AlSb7Te16F48 (P1) by ML-r2SCAN+rVV10 -> shear modulus 7.7 GPa